A fitted model's guesses for known or invented materials (not calculations).

[ML-r²SCAN+rVV10] monolayer Bi2Se3 in contact with Ta2Se: unrelaxed work of separation = 0.33 J/m²